compound, theory, remark, electron barrier from the first layer into the second [eV]
"PbSnO₃/KTaₓSb₁₋ₓO₃ (x = 0.25) heterojunction, (001) orientation, at the in-plane lattice constant of Ba₀.₅Pb₀.₅TiO₃", an ML model of a dielectric-dependent hybrid + SOC, this method failed a lab check, -1.09
"BiLuO₃/CaZrO₃ heterojunction, (001) orientation, at the in-plane lattice constant of Ca₀.₅Pb₀.₅HfO₃", an ML model of a dielectric-dependent hybrid + SOC, this method failed a lab check, 1.14
"LaScO₃/SrHfₓSn₁₋ₓO₃ (x = 0.5) heterojunction, (001) orientation, at the in-plane lattice constant of YScO₃", an ML model of a dielectric-dependent hybrid + SOC, this method failed a lab check, 0.00
"AgTaO₃/LaAlₓSc₁₋ₓO₃ (x = 0.5) heterojunction, (001) orientation, at the in-plane lattice constant of AgTaO₃", an ML model of a dielectric-dependent hybrid + SOC, this method failed a lab check, 2.43
"PbTiO₃/Ba₀.₅Pb₀.₅Hf₀.₇₅Sn₀.₂₅O₃ heterojunction, (001) orientation, at the in-plane lattice constant of K₀.₅Ag₀.₅Ta₀.₇₅Sb₀.₂₅O₃", an ML model of a dielectric-dependent hybrid + SOC, this method failed a lab check, 1.23
SrSnO3/Sr0.5Pb0.5TiO3 on BaSn0.5Ti0.5O3(001), an ML model of a dielectric-dependent hybrid + SOC, this method failed a lab check, -0.07
β-Al0.75In0.5Ga0.75O3/β-Al0.75In0.25GaO3 on β-AlIn0.5Ga0.5O3(−201), an ML model of a dielectric-dependent hybrid + SOC, this method failed a lab check, 0.22
"BaZrₓSn₁₋ₓO₃ (x = 0.5)/BaZrₓSn₁₋ₓO₃ (x = 0.25) heterojunction, (001) orientation, at the in-plane lattice constant of PbSnO₃", an ML model of a dielectric-dependent hybrid + SOC, this method failed a lab check, -1.82
"β-(AlₓIn₁₋ₓ)₂O₃ (x = 0.75)/β-(AlₓGa₁₋ₓ)₂O₃ (x = 0.75) heterojunction, (010) orientation, at the in-plane lattice constant of β-In₀.₅Ga₁.₅O₃", an ML model of a dielectric-dependent hybrid + SOC, this method failed a lab check, 0.46
"KTaₓSb₁₋ₓO₃ (x = 0.5)/KTaO₃ heterojunction, (001) orientation, at the in-plane lattice constant of SrTiO₃", an ML model of a dielectric-dependent hybrid + SOC, this method failed a lab check, -1.26
"SrSnO₃/LaScₓLu₁₋ₓO₃ (x = 0.75) heterojunction, (001) orientation, at the in-plane lattice constant of SrHf₀.₅Ti₀.₅O₃", an ML model of a dielectric-dependent hybrid + SOC, this method failed a lab check, 2.73
"β-(InₓGa₁₋ₓ)₂O₃ (x = 0.125)/β-(AlₓGa₁₋ₓ)₂O₃ (x = 0.375) heterojunction, (001) orientation, at the in-plane lattice constant of β-Al₀.₅In₀.₂₅Ga₁.₂₅O₃", an ML model of a dielectric-dependent hybrid + SOC, this method failed a lab check, 0.75
"BaHfₓTi₁₋ₓO₃ (x = 0.5)/BaTiO₃ heterojunction, (001) orientation, at the in-plane lattice constant of Ba₀.₅Sr₀.₅HfO₃", an ML model of a dielectric-dependent hybrid + SOC, this method failed a lab check, -0.76
"KTaO₃/AgNbO₃ heterojunction, (001) orientation, at the in-plane lattice constant of PrScO₃", an ML model of a dielectric-dependent hybrid + SOC, this method failed a lab check, -0.64
β-Al0.25In0.25Ga1.5O3/β-Al0.75Ga1.25O3 on β-Al0.75Ga1.25O3(−201), an ML model of a dielectric-dependent hybrid + SOC, this method failed a lab check, 0.54
"AgNbO₃/BaₓPb₁₋ₓZrO₃ (x = 0.5) heterojunction, (001) orientation, at the in-plane lattice constant of KTaO₃", an ML model of a dielectric-dependent hybrid + SOC, this method failed a lab check, 1.67
β-Al1.5In0.5O3/β-Al0.75Ga1.25O3 on β-Al0.5Ga1.5O3(010), an ML model of a dielectric-dependent hybrid + SOC, this method failed a lab check, 0.03
"β-AlₓIn₁₋ₓGaO₃ (x = 0.5)/β-AlInₓGa₁₋ₓO₃ (x = 0.25) heterojunction, (−201) orientation, at the in-plane lattice constant of β-Ga₂O₃", an ML model of a dielectric-dependent hybrid + SOC, this method failed a lab check, 0.53
"Ba₀.₅Sr₀.₅Zr₀.₅Hf₀.₅O₃/Ba₀.₅Sr₀.₅Hf₀.₇₅Ti₀.₂₅O₃ heterojunction, (001) orientation, at the in-plane lattice constant of LaScO₃", an ML model of a dielectric-dependent hybrid + SOC, this method failed a lab check, -0.95
"LaAlₓIn₁₋ₓO₃ (x = 0.5)/KTaO₃ heterojunction, (001) orientation, at the in-plane lattice constant of Sr₀.₅Ca₀.₅SnO₃", an ML model of a dielectric-dependent hybrid + SOC, this method failed a lab check, -2.52
LaGaO3/LaScO3 on SrTiO3(001), an ML model of a dielectric-dependent hybrid + SOC, this method failed a lab check, 0.59
"KSbO₃/CaZrₓTi₁₋ₓO₃ (x = 0.75) heterojunction, (001) orientation, at the in-plane lattice constant of BaSnO₃", an ML model of a dielectric-dependent hybrid + SOC, this method failed a lab check, 3.48
"β-(InₓGa₁₋ₓ)₂O₃ (x = 0.125)/β-AlₓIn₁₋ₓGaO₃ (x = 0.5) heterojunction, (010) orientation, at the in-plane lattice constant of β-Al₀.₇₅Ga₁.₂₅O₃", an ML model of a dielectric-dependent hybrid + SOC, this method failed a lab check, 0.10
"β-Al₀.₇₅In₀.₅Ga₀.₇₅O₃/β-Al₀.₂₅In₀.₂₅Ga₁.₅O₃ heterojunction, (001) orientation, at the in-plane lattice constant of β-Al₀.₂₅In₀.₂₅Ga₁.₅O₃", an ML model of a dielectric-dependent hybrid + SOC, this method failed a lab check, -0.06
"LaₓBi₁₋ₓScO₃ (x = 0.5)/LaLuO₃ heterojunction, (001) orientation, at the in-plane lattice constant of NdScO₃", an ML model of a dielectric-dependent hybrid + SOC, this method failed a lab check, 2.48
"β-(InₓGa₁₋ₓ)₂O₃ (x = 0.125)/β-Al₁.₂₅In₀.₅Ga₀.₂₅O₃ heterojunction, (010) orientation, at the in-plane lattice constant of β-Al₀.₅In₀.₂₅Ga₁.₂₅O₃", an ML model of a dielectric-dependent hybrid + SOC, this method failed a lab check, 0.64
SrGeO3/LaAl0.5Y0.5O3 on La0.5Bi0.5AlO3(001), an ML model of a dielectric-dependent hybrid + SOC, this method failed a lab check, 3.95
"LaAlₓSc₁₋ₓO₃ (x = 0.75)/SrGeO₃ heterojunction, (001) orientation, at the in-plane lattice constant of Ba₀.₅Ca₀.₅TiO₃", an ML model of a dielectric-dependent hybrid + SOC, this method failed a lab check, -3.59
"CaTiO₃/PbHfO₃ heterojunction, (001) orientation, at the in-plane lattice constant of GdScO₃", an ML model of a dielectric-dependent hybrid + SOC, this method failed a lab check, 0.19
"β-AlₓIn₁₋ₓGaO₃ (x = 0.5)/β-Al₀.₂₅In₀.₅Ga₁.₂₅O₃ heterojunction, (010) orientation, at the in-plane lattice constant of β-Ga₂O₃", an ML model of a dielectric-dependent hybrid + SOC, this method failed a lab check, -0.19
"KₓAg₁₋ₓTaO₃ (x = 0.5)/CaₓPb₁₋ₓZrO₃ (x = 0.5) heterojunction, (001) orientation, at the in-plane lattice constant of LaScO₃", an ML model of a dielectric-dependent hybrid + SOC, this method failed a lab check, 1.63
"KTaO₃/BaGeO₃ heterojunction, (001) orientation, at the in-plane lattice constant of SrZrO₃", an ML model of a dielectric-dependent hybrid + SOC, this method failed a lab check, -1.76